Estimates for ideal, clean interfaces

Pm-3m NdB6(111) on Fd-3m NdMg2(111) by surrogate r2SCAN+rVV10 → work of separation W_sep 2.2 J m-2
W₂B (101) [I4/mcm] on a TaS₂ (0001) [P6₃/mmc] substrate by surrogate r2SCAN+rVV10 → work of separation W_sep 2.4 J m-2
Ti₈C₅ (011̄5) [R3̄m] on a K₂PtS₂ (011) [Immm] substrate by surrogate r2SCAN+rVV10 (remark: this method failed a lab check: work of separation) → work of separation W_sep 1.1 J m-2
Ni₃C (101̄4) [R3̄c] on a Co (111) [Fm3̄m] substrate by surrogate r2SCAN+rVV10 → work of separation W_sep 4.3 J m-2
Fm-3m LaSe(100) on I-42d CuInSe2(110) by surrogate r2SCAN+rVV10 (remark: this method failed a lab check: work of separation) → work of separation W_sep 1.2 J m-2
Mo₂C (010) [Pbcn] on a Rb₂PbCl₆ (110) [Fm3̄m] substrate by surrogate r2SCAN+rVV10 (remark: this method failed a lab check: work of separation) → work of separation W_sep 2 J m-2
PaAs₂ (001) [P4/nmm] on a CsICl₂ (112̄0) [R3̄m] substrate by surrogate r2SCAN+rVV10 (remark: this method failed a lab check: work of separation) → work of separation W_sep 0.8 J m-2
Ba₃SnO (100) [Pm3̄m] on a TiTc (110) [Pm3̄m] substrate by surrogate r2SCAN+rVV10 → work of separation W_sep 2.1 J m-2
NbP (001) [I4₁md] on a Nb₄O₅ (101) [P4₂/nmc] substrate by surrogate r2SCAN+rVV10 → work of separation W_sep 3.2 J m-2
ZrTe (101̄0) [P6̄m2] on an Ir₃Si₄ (100) [Pnma] substrate by surrogate r2SCAN+rVV10 → work of separation W_sep 1.1 J m-2
Ti₂AlN (101̄0) [P6₃/mmc] on a SnO₂ (101) [P4₂/mnm] substrate by surrogate r2SCAN+rVV10 (remark: this method failed a lab check: work of separation) → work of separation W_sep 2.8 J m-2
Nb₂GaC (0001) [P6₃/mmc] on a BiGaO₃ (001) [Pcca] substrate by surrogate r2SCAN+rVV10 (remark: this method failed a lab check: work of separation) → work of separation W_sep 2.5 J m-2